compound; symmetry; case; method; result
Sr3Ga2N4; Pnna; -; ML-DFT (r2SCAN); average lattice thermal conductivity κ_L at 300 K without isotope scattering (Boltzmann transport equation, r2SCAN) 2.7 W m⁻¹ K⁻¹
Hg2MoO4; C2/c; at 300 K; ML-r²SCAN+rVV10; κ_L (isotopically pure) 2.1 W m⁻¹ K⁻¹
CsB3S5; P2_12_12_1, no. 19; temperature: 300; ML-r²SCAN+rVV10; average lattice thermal conductivity κ_L at 300 K without isotope scattering (Boltzmann transport equation, r2SCAN) 0.8 W m⁻¹ K⁻¹
CaPtIrO6; P-31c, no. 163; T = 300 K; ML-DFT (r2SCAN); κ_L (isotopically pure) 11 W m⁻¹ K⁻¹
GeS2; Ibam, no. 72; T = 300 K; ML-r²SCAN+rVV10; κ_L (isotopically pure) 8 W m⁻¹ K⁻¹
SrMgCr2O8; I-4m2; at 300 K; ML-DFT (r2SCAN); κ_L (isotopically pure) 1.3 W m⁻¹ K⁻¹
Mg4Hg2Te2MoO12; P-1, no. 2; T = 300 K; ML-r²SCAN+U; κ_L (isotopically pure) 3.0 W m⁻¹ K⁻¹
Sb(N3)3; Pmn2_1, no. 31; T = 300 K; ML-r²SCAN+rVV10; κ_L (isotopically pure) 1.2 W m⁻¹ K⁻¹